# Estimates from a network trained on simulations for possibly hypothetical materials

## amorphous Si26Ge10Se64
ML-r²SCAN+D3 results
remark: a learned potential made the glass
E_form: -0.33 eV/atom

## ZrSc5P6 (space group C2/m)
ML-r2SCAN results
formation enthalpy: -1.69 eV/atom

## TiRh3/CdSe(0001)
ML-r2SCAN results
interfacial energy: 0.60 J/m2

## Cu4NaS3 (001) (space group Pnma)
ML-r2SCAN results
E_surf: 0.34 J/m2

## Nb(110) deposited on Sr-ended SrSnO3(010)
ML-r²SCAN+rVV10 with HSE06 band edges results
electron barrier height: -0.23 eV

## C2/m Gd3BiO3(100) on P-4m2 AlInAs2(100) [zincblende (110)]
ML-r²SCAN+rVV10 with HSE06 band edges results
remark: 4f levels left out
valence band offset (film relative to the substrate): 1.40 eV

## Co4Sc3YTe4O20 (space group Pbam)
ML-r²SCAN+U results
remark: without LO-TO splitting
top zone-centre optical mode: 804 cm^-1

## TmOI(001) deposited on PbSe(100)
ML-r²SCAN+rVV10 with HSE06 band edges results
remark: 4f levels left out
valence band offset (film relative to the substrate): -2.27 eV